Compound & Symmetry & System & Theory & Remark & Result \\
\hline
stack of two TiNbSe$_{4}$ monolayers & - & - & ML-r²SCAN+rVV10 & this method failed a lab check & work of separation W$_{sep}$ 0.36 J/m2 \\
Au2 Bi2 Sr1(100) surface & No. 11 & - & ML-r²SCAN+rVV10 & - & surface energy γ 0.6 J/m2 \\
KDyS$_{2}$(10-11)/K$_{2}$Se(110) heterointerface & - & - & ML-r²SCAN+rVV10 with HSE06 band edges & 4f levels left out & barrier height for holes going from KDyS$_{2}$ to K$_{2}$Se -0.5 eV \\
Pd(001)/SrO(001) interface & - & - & ML-r²SCAN+rVV10 with HSE06 band edges & - & n-type Schottky barrier height 2.7 eV \\
bilayer TiTaS4 & - & - & ML-r²SCAN+rVV10 & this method failed a lab check & work of separation W$_{sep}$ 0.34 J/m2 \\
glassy As$_{49}$P$_{4}$Se$_{47}$ & - & - & ML-r²SCAN+rVV10 & a learned potential made the glass & formation energy relative to the pure elements 0.0 eV per atom \\
Mg4 N4 Zr1 & No. 2 & neutral magnesium monovacancy ($\mathrm{V_{Mg}}$), Mg-rich & ML-r2SCAN & - & E$_{form}$ 5.0 eV \\
Ru1 S3 & No. 63 & - & ML-r2SCAN & - & predicted bandgap 0.0 eV \\
Ga2 In1 Se4 & No. 9 & - & ML-r²SCAN+rVV10 & - & lattice contribution to the thermal conductivity at 300 K (directional average, single isotope per element, r2SCAN + BTE) 0.6 W m-1 K-1 \\
Ga1 Si2 & No. 44 & - & ML-r2SCAN & - & plasma frequency 4.5 eV \\
Cu3 In1 La3 Si2(001) surface & No. 36 & - & ML-r2SCAN & - & surface energy γ 1.1 J/m2 \\
LaIr$_{5}$ contact to 6H-SiC(0001) & - & - & ML-r2SCAN & - & interface energy per unit area 0.1 J/m2 \\
Ga(010)/Ca-terminated CaSnO$_{3}$(010) interface & - & - & ML-r²SCAN+rVV10 & this method failed a lab check & W$_{sep}$ 0.9 J/m2 \\
As(0001)/Ti$_{4}$O$_{5}$(101) stack & - & - & ML-r²SCAN+rVV10 & this method failed a lab check & W$_{sep}$ 2.5 J/m2 \\
β-Al0.75In0.25GaO3/β-AlGaO3 on β-Al0.75In0.25GaO3(001) & - & - & an ML model of a dielectric-dependent hybrid+SOC & this method failed a lab check & barrier height for holes going from β-Al$_{0.75}$In$_{0.25}$GaO$_{3}$ to β-AlGaO$_{3}$ 0.1 eV \\
V2Cu & I4/mmm & (116) surface & ML-r2SCAN & - & vacuum work function 3.9 eV \\
Pt & Fm-3m & dilute Mn solute & ML-r2SCAN & - & solution energy relative to the elemental solute -2.2 eV \\
amorphous Ga18Ge9Te73 & - & - & an ML model of a learned potential & - & mass per unit volume 5.3 g/cc \\
largely disordered Ba$_{3}$Zr in contact with a-ZrO$_{2}$, with 4.5 interfacial O atoms per nm² & - & - & ML-r2SCAN & a learned potential made the glass & work of adhesion W$_{ad}$ for rigid separation 3.5 J/m2 \\
Mg2ZnSe2S & Cmc21 & Ni on Mg's site & ML-HSE06 & further charges may be stable & charge-state transition level (0/−) referenced to the VBM 2.5 eV \\
R-3c IrF3(11-20) on I-42m Cu2CdSnTe4(001) & - & - & ML-r²SCAN+rVV10 & this method failed a lab check & W$_{sep}$ 1.5 J/m2 \\
Ru2In & Pnma & - & ML-r2SCAN & - & room-temperature resistivity 43 uOhm cm \\
Br6 Cu1 Hg3 I4 K2 & No. 12 & - & ML-r²SCAN+rVV10 & - & effective mass of a hole (m*$_{h}$) 3.2 m_0 \\
GaSe monolayer in contact with AuIn$_{2}$(111) & - & - & ML-r²SCAN+rVV10 & - & work of adhesion W$_{adh}$ for rigid separation 0.3 J/m2 \\